Estimates, from a fitted model

ML-estimated energy gap [eV]
Bi4S6BrO19F9 is 4.09
P2As0.93Se0.07C is 1.47
Ni0.08Mn0.92Cd4Te5 (F-43m) is 1.68
Li2S4PbSi is 2.65
RbTb2Sm2Ag3S8 is 2.24
Te0.99O0.01 is 0.36
Ga0.68Fe1.32O3 is 2.19
CaBi2Ti3O10 is 3.31
Bi2PdSe3.9S0.1O12 (P2_1/c) is 2.35
AlGaSb2 is 1.20
MgAs2MoO7 is 3.49
EuSeRe2O9 is 2.32
SrSbO2N is 2.54
K0.9Li0.1YbF4 is 5.60
K0.48Na0.32Fe1.6Se2 is 0.74
CaRbSe2 is 1.95